La$_{2}$Zn$_{3}$In$_{3}$ [Pmmm, No. 47] by ML-r2SCAN meta-GGA → rms Fermi velocity 5.62 ×10⁵ m/s
La$_{3}$AuC [C2/m, No. 12] by ML-r2SCAN meta-GGA → rms Fermi velocity 2.42 ×10⁵ m/s
Na$_{4}$Yb$_{4}$Th$_{5}$Mg$_{5}$ [Imm2, No. 44] by ML-r2SCAN+rVV10 → rms Fermi velocity 1.78 ×10⁵ m/s
WRh3 [Pm-3m] by ML-r2SCAN meta-GGA → rms Fermi velocity 5.17 ×10⁵ m/s
VCr$_{3}$N$_{8}$ [Cmmm, No. 65] by ML-r2SCAN meta-GGA → rms Fermi velocity 2.62 ×10⁵ m/s
NpV$_{21}$Ga$_{7}$N$_{9}$ [P4/mmm, No. 123] by ML-r2SCAN meta-GGA → rms Fermi velocity 1.67 ×10⁵ m/s
MnPd$_{6}$Pt$_{2}$ [C2/m, No. 12] by ML-r2SCAN meta-GGA → rms Fermi velocity 2.74 ×10⁵ m/s
Mg$_{4}$Ni$_{2}$AsAl [P$\bar{6}$m2, No. 187] by ML-r2SCAN meta-GGA → rms Fermi velocity 6.26 ×10⁵ m/s
Hf$_{6}$ZnIn$_{2}$ [R$\bar{3}$m, No. 166] by ML-r2SCAN meta-GGA → rms Fermi velocity 3.22 ×10⁵ m/s
Y$_{2}$In$_{6}$Co$_{3}$Cu$_{4}$Au$_{6}$ [Pmm2, No. 25] by ML-r2SCAN meta-GGA → rms Fermi velocity 4.53 ×10⁵ m/s
La$_{3}$Sb$_{2}$Se [Fddd, No. 70] by ML-r2SCAN+rVV10 → rms Fermi velocity 6.18 ×10⁵ m/s
Al$_{2}$Fe$_{3}$Ni$_{3}$Pt$_{10}$ [R3m, No. 160] by ML-r2SCAN meta-GGA → rms Fermi velocity 4.19 ×10⁵ m/s
LaNi$_{6}$Al$_{6}$ [Immm, No. 71] by ML-r2SCAN meta-GGA → rms Fermi velocity 3.45 ×10⁵ m/s
ScNi$_{4}$Ga [F$\bar{4}$3m, No. 216] by ML-r2SCAN meta-GGA → rms Fermi velocity 2.82 ×10⁵ m/s
TaRu$_{4}$Rh$_{5}$ [P4/mmm, No. 123] by ML-r2SCAN meta-GGA → rms Fermi velocity 4.83 ×10⁵ m/s
MgIr$_{12}$Au$_{3}$ [P4/mmm, No. 123] by ML-r2SCAN meta-GGA → rms Fermi velocity 3.91 ×10⁵ m/s
ZrMg$_{2}$PtGa [I4mm, No. 107] by ML-r2SCAN meta-GGA → rms Fermi velocity 5.92 ×10⁵ m/s
Na$_{3}$Ru$_{4}$Ga$_{4}$ [I$\bar{4}$3m, No. 217] by ML-r2SCAN meta-GGA → rms Fermi velocity 2.67 ×10⁵ m/s
Pr$_{21}$Sm$_{3}$Ag$_{24}$Ru$_{8}$ [R$\bar{3}$m, No. 166] by ML-r2SCAN+rVV10 → rms Fermi velocity 2.72 ×10⁵ m/s
TiTc2Al [Fm-3m] by ML-r2SCAN meta-GGA → rms Fermi velocity 3.83 ×10⁵ m/s
Ti$_{3}$Zr$_{3}$N [Fd$\bar{3}$m, No. 227] by ML-r2SCAN meta-GGA → rms Fermi velocity 1.54 ×10⁵ m/s
Ca$_{2}$Pt$_{4}$Ga$_{3}$Si [P$\bar{4}$m2, No. 115] by ML-r2SCAN meta-GGA → rms Fermi velocity 5.37 ×10⁵ m/s
BaCu$_{2}$Sn$_{2}$ [P4/nmm, No. 129] by ML-r2SCAN meta-GGA → rms Fermi velocity 7.08 ×10⁵ m/s
LiAmO$_{2}$ [Pnma, No. 62] by ML-r2SCAN meta-GGA → rms Fermi velocity 1.05 ×10⁵ m/s
ZnNi$_{14}$Ir [Amm2, No. 38] by ML-r2SCAN meta-GGA → rms Fermi velocity 2.67 ×10⁵ m/s
Y$_{12}$In$_{20}$Ir$_{3}$Pd [P6$_{3}$/mmc, No. 194] by ML-r2SCAN meta-GGA → rms Fermi velocity 3.38 ×10⁵ m/s
Ag$_{3}$As [Pm$\bar{3}$m, No. 221] by ML-r2SCAN meta-GGA → rms Fermi velocity 10.5 ×10⁵ m/s
Ca$_{5}$InAl$_{5}$ [P$\bar{6}$m2, No. 187] by ML-r2SCAN meta-GGA → rms Fermi velocity 3.93 ×10⁵ m/s
HfCuAu$_{2}$ [Pmmn, No. 59] by ML-r2SCAN meta-GGA → rms Fermi velocity 5.97 ×10⁵ m/s
Zr4Co2N [Fd-3m] by ML-r2SCAN meta-GGA → rms Fermi velocity 1.54 ×10⁵ m/s
MnNb2B6 [Cm] by ML-r2SCAN meta-GGA → rms Fermi velocity 3.69 ×10⁵ m/s
WRu$_{3}$ [Pm$\bar{3}$m, No. 221] by ML-r2SCAN meta-GGA → rms Fermi velocity 6.12 ×10⁵ m/s